## orthorhombic GdScO<sub>3</sub>(001)/monoclinic Al<sub>2</sub>Ge<sub>2</sub>O<sub>7</sub>(100) junction
ML-r2SCAN+rVV10 results
remark: this method failed a lab check
work of interfacial separation: 1.79 J/m^2

## P4/mmm FeNi(100) on R-3m RbNdS2(10-14)
ML-r2SCAN+rVV10 results
remark: this method failed a lab check
work of interfacial separation: 1.39 J/m^2

## β-Co(100)/monoclinic Li<sub>3</sub>TaO<sub>4</sub>(001) junction, fit 2
ML-r2SCAN+rVV10 results
remark: this method failed a lab check
work of interfacial separation: 1.21 J/m^2

## cubic HfRu(110)/hexagonal ZnO(10-10) junction
ML-r2SCAN+rVV10 results
remark: this method failed a lab check
work of interfacial separation: 2.74 J/m^2

## body-centered cubic Li(110)/tetragonal CuAlS<sub>2</sub>(101) junction
ML-r2SCAN+rVV10 results
remark: this method failed a lab check
work of interfacial separation: 1.44 J/m^2

## cubic LiI(100)/rhombohedral RbHoS<sub>2</sub>(10-14) junction, fit 2
ML-r2SCAN+rVV10 results
remark: this method failed a lab check
work of interfacial separation: 0.46 J/m^2

## tetragonal Ba<sub>3</sub>In<sub>2</sub>O<sub>6</sub>(001)/rhombohedral NaInSe<sub>2</sub>(10-14) junction
ML-r2SCAN+rVV10 results
remark: this method failed a lab check
work of interfacial separation: 0.79 J/m^2

## β-Ta<sub>2</sub>N(10-10)/tetragonal SnO(001) junction
ML-r2SCAN+rVV10 results
remark: this method failed a lab check
work of interfacial separation: 1.48 J/m^2

## P21/c La2Si2O7(011) on Pnnm InS(100), fit 2
ML-r2SCAN+rVV10 results
remark: this method failed a lab check
work of interfacial separation: 0.37 J/m^2

## α-Ta(110)/CaGeO<sub>3</sub>(001) (P2<sub>1</sub>2<sub>1</sub>2<sub>1</sub>) junction, fit 2
ML-r2SCAN+rVV10 results
remark: this method failed a lab check
work of interfacial separation: 1.96 J/m^2

## tetragonal BaZrN<sub>2</sub>(001)/TiO<sub>2</sub>(101) (P4<sub>2</sub>/mnm) junction
ML-r2SCAN+rVV10 results
remark: this method failed a lab check
work of interfacial separation: 0.74 J/m^2

## monoclinic NbTe<sub>2</sub>(20-1)/cubic SrF<sub>2</sub>(110) junction, fit 2
ML-r2SCAN+rVV10 results
remark: this method failed a lab check
work of interfacial separation: 0.27 J/m^2

## cubic Ir(111)/hexagonal MoSe<sub>2</sub>(0001) junction
ML-r2SCAN+rVV10 results
remark: this method failed a lab check
work of interfacial separation: 1.25 J/m^2

## P-31m SrSb2O6(10-11) on R-3c Al2O3(0001), fit 3
ML-r2SCAN+rVV10 results
remark: this method failed a lab check
work of interfacial separation: 1.62 J/m^2

## β-Mn-type Mo<sub>3</sub>Al<sub>2</sub>C(100)/NaCl-type TbN(100) junction
ML-r2SCAN+rVV10 results
remark: this method failed a lab check
work of interfacial separation: 2.52 J/m^2

## I41/a HfGeO4(001) on Pnma SnSe(100)
ML-r2SCAN+rVV10 results
remark: this method failed a lab check
work of interfacial separation: 0.38 J/m^2

## HfO<sub>2</sub>(010) (Pbca)/orthorhombic Rb<sub>2</sub>ZnCl<sub>4</sub>(001) junction
ML-r2SCAN+rVV10 results
remark: this method failed a lab check
work of interfacial separation: 0.64 J/m^2

## tetragonal LaOF(100)/orthorhombic Sb<sub>2</sub>Se<sub>3</sub>(100) junction
ML-r2SCAN+rVV10 results
remark: this method failed a lab check
work of interfacial separation: 0.43 J/m^2

## hexagonal SrAs(10-10)/tetragonal Ag<sub>4</sub>SiO<sub>4</sub>(111) junction
ML-r2SCAN+rVV10 results
remark: this method failed a lab check
work of interfacial separation: 2.14 J/m^2

## Pnma GeS(001) on Fm-3m Cu(111), fit 2
ML-r2SCAN+rVV10 results
remark: this method failed a lab check
work of interfacial separation: 1.25 J/m^2

## tetragonal TiAl(001)/InSe(0001) (P6<sub>3</sub>/mmc) junction
ML-r2SCAN+rVV10 results
remark: this method failed a lab check
work of interfacial separation: 2.49 J/m^2

## C2/m NbSb2(001) on I41/amd LuVO4(100)
ML-r2SCAN+rVV10 results
remark: this method failed a lab check
work of interfacial separation: 1.50 J/m^2

## face-centered cubic Pt(111)/cubic CrN(100) junction
ML-r2SCAN+rVV10 results
remark: this method failed a lab check
work of interfacial separation: 2.63 J/m^2

## FeSi-type PdGa(100)/trigonal CaMg<sub>2</sub>N<sub>2</sub>(10-11) junction
ML-r2SCAN+rVV10 results
remark: this method failed a lab check
work of interfacial separation: 1.31 J/m^2

## tetragonal RbAlF<sub>4</sub>(001)/cubic InSb(110) junction
ML-r2SCAN+rVV10 results
remark: this method failed a lab check
work of interfacial separation: 0.12 J/m^2

## Fd-3m C(100) on F-43m CdTe(110)
ML-r2SCAN+rVV10 results
remark: this method failed a lab check
work of interfacial separation: 1.24 J/m^2

## trigonal SnSe<sub>2</sub>(0001)/β-Mg<sub>2</sub>Si(111) junction
ML-r2SCAN+rVV10 results
remark: this method failed a lab check
work of interfacial separation: 0.85 J/m^2

## B1 MgO(100)/rutile-type RuO<sub>2</sub>(110) junction
ML-r2SCAN+rVV10 results
remark: this method failed a lab check
work of interfacial separation: 0.95 J/m^2

## cubic Cs<sub>2</sub>GeF<sub>6</sub>(111)/hexagonal MoSe<sub>2</sub>(0001) junction
ML-r2SCAN+rVV10 results
remark: this method failed a lab check
work of interfacial separation: 0.21 J/m^2

## cubic BP(111)A/tetragonal Sr<sub>2</sub>TiO<sub>4</sub>(001) junction
ML-r2SCAN+rVV10 results
remark: this method failed a lab check
work of interfacial separation: 1.70 J/m^2

## Fm-3m MgSe(100) on Fm-3m PbTe(111)
ML-r2SCAN+rVV10 results
remark: this method failed a lab check
work of interfacial separation: 0.31 J/m^2

## P4132 Ta3Al2C(100) on P6/mmm AlB2(0001)
ML-r2SCAN+rVV10 results
remark: this method failed a lab check
work of interfacial separation: 4.02 J/m^2